# Learned estimates of DFT results for materials that may not exist

We ran ML-HSE06 on KTaTeO6 (P41, No. 76) and found that its predicted bandgap is 4.20 eV. We ran ML-HSE06 on Zn3(BO3)2 (R-3c, No. 167) and found that its predicted bandgap is 4.91 eV. We ran ML-HSE06 on Ni3Ga2Si3 (P-4n2, No. 118) and found that its predicted bandgap is 0.00 eV. When Zr2TiNi4Sb4 (I-42m, No. 121) is calculated with ML-HSE06, the predicted bandgap is 0.83 eV. When Si18H14Cl4N2O6 (P-1) is calculated with ML-HSE06, the predicted bandgap is 3.20 eV. When K3TcN3 (I-42m, No. 121) is calculated with ML-HSE06, the predicted bandgap is 1.84 eV. When Pt3F11 (P21/c, No. 14) is calculated with ML-PBE0, the predicted bandgap is 2.79 eV. We ran ML-HSE06 on LaAlGaRhO6 (Amm2, No. 38) and found that its predicted bandgap is 3.37 eV. We ran ML-DD-r2SCANH with spin-orbit coupling on Ca3AlP3 (Pnma) and found that its predicted bandgap is 1.80 eV. We ran ML-HSE06 on Ba2V3HP6O22 (P-1, No. 2) and found that its predicted bandgap is 3.16 eV. When Mg3Al4SnPdW3 (P-6m2, No. 187) is calculated with ML-HSE06, the predicted bandgap is 0.00 eV. We ran ML-HSE06 on SrAl2O4 (P3m1, No. 156) and found that its predicted bandgap is 5.39 eV. When Cs7AsS2 (P2/m) is calculated with ML-HSE06, the predicted bandgap is 0.86 eV. We ran ML-HSE06 on Ag18MnN6Se5O18 (P1) and found that its predicted bandgap is 1.04 eV. We ran ML-HSE06 on PbBi8Se (Imm2, No. 44) and found that its predicted bandgap is 0.00 eV. When Zn8In8SbAs7S8 (P1, No. 1) is calculated with ML-HSE06, the predicted bandgap is 1.13 eV.